Machine-learning estimates, not calculations

Within ML-HSE, the sodium-silicon pair (Naᵢ–Si_Hf) in monoclinic hafnium(IV) oxide (space group No. 14) is found to have an association energy for neutral pair from neutral constituents (energy cost of separating the pair) of 1.87 eV.
The vacancy-phosphorus pair (V_Si–P_C) in 4H-carborundum was studied in ML-estimated HSE, where its association energy for P_C (q = +1) + V_Si (q = -2) -> (P_C–V_Si) (q = -1) (energy cost of separating the pair) equals 3.13 eV.
Within ML-predicted HSE, the niobium-iron pair (Nb_Ti–Fe_Ti) in anatase titanium(IV) oxide (space group No. 141) (remark: shallow levels aren't counted) is found to have a (2+/3+) charge transition level above the VBM of 0.5 eV.
Within ML-estimated HSE, the tin-rhenium pair (Sn_In–Re_In) in bixbyite diindium trioxide is found to have an association energy for Re_In (q = +4) + Sn_In (q = +1) -> (Re_In–Sn_In) (q = +5) (energy cost of separating the pair) of -1.37 eV.